Estimates, from a fitted model

Columns: ML-estimated volume per atom [Å³]; ML-estimated shear modulus [gigapascals]; ML-estimated indentation hardness [HV]; ML-estimated formation enthalpy per atom [eV/atom]
InAsH3V4O4 = 10.63 55 570 -1.4
CsHMn2Bi4O16 = 15.25 27.6 489 -1.2
NdWClO4 = 16.56 31.0 386 -2.8
K3Al4Ag2F23 = 13.15 20.1 392 -2.9
In3Ta4Pt9 = 16.58 69 554 -0.60
NaTm6S4Br6O8 = 20.2 23.0 307 -2.6
KH2AuO2 [Pnnm] = 14.67 10.1 134 -1.0
BaTi2B2O8 = 11.66 51 749 -3.1
CdGe2Co2 = 14.83 64 588 -0.11
BaO2Se4 = 24.4 11.6 166 -1.1
K0.1Na0.9V3S3O12 = 13.01 26.2 465 -1.9
Ca3Si0.42Ge0.58O = 21.2 46.1 542 -1.7
Nd3MnGaSe7 = 24.5 27.9 336 -1.6
RbGa2Cl7 = 29.3 5.7 83 -1.6
Sr3Li2V2Cl4O7 = 17.00 22.3 254 -2.7
CsNdAs4O12 = 15.38 29.4 510 -2.0
BiAu0.12B1.88O4F = 11.31 42.5 639 -2.3
TbAl2Pd2 [I4/mmm] = 18.04 34.1 480 -0.9
RbPH2SeO3 = 15.99 10.8 122 -1.6
Ta4O9Br8 = 22.0 19.2 295 -1.9
Y0.5Tb0.5NiSb = 21.0 56 542 -1.0
EuAgW2O8 = 13.11 42.2 616 -2.3
KGa8 = 21.4 25.2 315 -0.13
Ba7Al6CuF34 = 13.72 27.7 377 -3.9
Sr2Mn2Ni4As4O23 = 12.42 42.5 748 -1.7
Ag6Te4Mo3O20 = 14.52 16.5 282 -1.2
YH5Si2PO7 = 11.25 22.9 374 -2.1
Sr2K2AlV3O12 = 14.76 31.0 478 -2.8
Mn2.43Fe0.47Ca0.12Sc1.98Si3O11.92S0.08 = 11.11 72 1008 -3.0
SrNiZn = 22.1 20.7 278 -0.19
SrSmAgS3 = 23.5 30.6 226 -1.8
CeCuPb = 24.8 34.2 237 -0.46